| Formula | Method | Remark | Unrelaxed work of separation [J/m²] |
|---|---|---|---|
| crystalline ZnNi electrode on a-ZrO₂, with 2 O/nm² at the interface | ML-r²SCAN | a learned potential made the glass | 2.14 |
| RhSb electrode on a-Al₂O₃ | ML-r²SCAN | a learned potential made the glass | 0.12 |
| HfSr electrode on a-ZrO₂ | ML-r²SCAN | a learned potential made the glass | 3.11 |
| crystalline PtTa electrode on a-HfO₂, with 2 O/nm² at the interface | ML-r²SCAN | a learned potential made the glass | 3.65 |
| Ni₃Au electrode on a-SiO₂ | ML-r²SCAN | a learned potential made the glass | 0.29 |
| OsRh electrode on a-ZrO₂ | ML-r²SCAN | a learned potential made the glass | 1.96 |
| crystalline TiZrC₂ electrode on a-ZrO₂, with 4.5 O/nm² at the interface | ML-r²SCAN | a learned potential made the glass | 4.19 |
| crystalline Zr₃Ti electrode on a-Al₂O₃ | ML-r²SCAN | a learned potential made the glass | 4.11 |
| TaZn electrode on a-Al₂O₃, with 2 O/nm² at the interface | ML-r²SCAN | a learned potential made the glass | 1.91 |
| Pt₃Hf electrode on a-Al₂O₃ | ML-r²SCAN | a learned potential made the glass | 1.68 |
| Mo₃Zn electrode on a-HfO₂ | ML-r²SCAN | a learned potential made the glass | 1.83 |
| AlAu electrode on a-HfSiO₄ | ML-r²SCAN | a learned potential made the glass | 1.12 |
| Y3Ag on amorphous SiO2 | ML-r²SCAN | a learned potential made the glass | 3.30 |
| crystalline WNb electrode on a-ZrO₂, with 4.5 O/nm² at the interface | ML-r²SCAN | a learned potential made the glass | 3.46 |
| Au₃Y electrode on a-HfO₂ | ML-r²SCAN | a learned potential made the glass | 2.11 |
| Sr₃Fe electrode on a-Al₂O₃ | ML-r²SCAN | a learned potential made the glass | 2.43 |
| largely disordered AlHf on amorphous HfO2 with 2 O/nm² between them | ML-r²SCAN | a learned potential made the glass | 3.27 |
| Ga electrode on a-Al₂O₃ | ML-r²SCAN | a learned potential made the glass | 0.68 |
| MgNi on amorphous SiO2 | ML-r²SCAN | a learned potential made the glass | 1.05 |
| crystalline Ta3NbC4 on amorphous HfO2 with 7 O/nm² between them | ML-r²SCAN | a learned potential made the glass | 2.61 |
| Mo₃Pt electrode on a-SiO₂ | ML-r²SCAN | a learned potential made the glass | 1.34 |
| crystalline Pd₃Zr electrode on a-HfO₂, with 4.5 O/nm² at the interface | ML-r²SCAN | a learned potential made the glass | 4.02 |
| crystalline Hf₃Bi electrode on a-HfO₂, with 2 O/nm² at the interface | ML-r²SCAN | a learned potential made the glass | 3.42 |
| crystalline Mo₃VC₄ electrode on a-HfSiO₄, with 2 O/nm² at the interface | ML-r²SCAN | a learned potential made the glass | 1.55 |
| Ir₃Ba electrode on a-SiO₂ | ML-r²SCAN | a learned potential made the glass | 1.35 |
| CuTa electrode on a-HfO₂, with 2 O/nm² at the interface | ML-r²SCAN | a learned potential made the glass | 2.95 |
| crystalline ScAl electrode on a-ZrO₂, with 4.5 O/nm² at the interface | ML-r²SCAN | a learned potential made the glass | 4.00 |
| Ca3La on amorphous SiO2 | ML-r²SCAN | a learned potential made the glass | 3.35 |
| TiY electrode on a-HfO₂, with 7 O/nm² at the interface | ML-r²SCAN | a learned potential made the glass | 3.47 |
| crystalline Pt3W on amorphous HfO2 | ML-r²SCAN | a learned potential made the glass | 2.41 |
| AlW electrode on a-HfSiO₄, with 7 O/nm² at the interface | ML-r²SCAN | a learned potential made the glass | 1.73 |
| largely disordered BeIr electrode on a-Al₂O₃, with 2 O/nm² at the interface | ML-r²SCAN | a learned potential made the glass | 2.78 |